{"compound": "LaAu₁₁Cr", "space_group": "C2/m", "method": "ML-r2SCAN", "plasma frequency [eV]": 3.66}
{"compound": "ZrW₂N₄", "space_group": "P-31m", "method": "ML-r²SCAN+rVV10", "plasma frequency [eV]": 1.60}
{"compound": "Ca₂InBiAs", "space_group": "P2₁/m", "method": "ML-r²SCAN+rVV10", "plasma frequency [eV]": 2.96}
{"compound": "Zn3Ni2Cu", "space_group": "Amm2", "method": "ML-r2SCAN", "plasma frequency [eV]": 6.21}